{"formula": "monoclinic Pr2GaN3 (praseodymium gallium nitride)", "sg": "C2/c", "xc": "ML-r2SCAN", "transverse sound speed [km/s]": 3.17}
{"formula": "rhombohedral CsTl2InCl6 (cesium thallium indium chloride)", "sg": "R-3", "xc": "ML-r2SCAN+rVV10", "transverse sound speed [km/s]": 1.181}
{"formula": "hexagonal La3AuIn3Sn2 intermetallic", "sg": "P-62m", "xc": "ML-r2SCAN", "transverse sound speed [km/s]": 1.68}
{"formula": "orthorhombic La2CuGe (lanthanum copper germanide)", "sg": "Amm2", "xc": "ML-r2SCAN", "transverse sound speed [km/s]": 1.97}
{"formula": "Ca4CoIr3O12", "sg": "P-1", "xc": "ML-r2SCAN+U", "transverse sound speed [km/s]": 3.11}
{"formula": "BiAg3S3", "sg": "R-3", "xc": "ML-r2SCAN", "transverse sound speed [km/s]": 1.48}
{"formula": "trigonal Ca3Nb6AlPd7 intermetallic", "sg": "P31m", "xc": "ML-r2SCAN", "transverse sound speed [km/s]": 2.25}
{"formula": "monoclinic NbVNi2As4P4", "sg": "C2", "xc": "ML-r2SCAN", "transverse sound speed [km/s]": 3.91}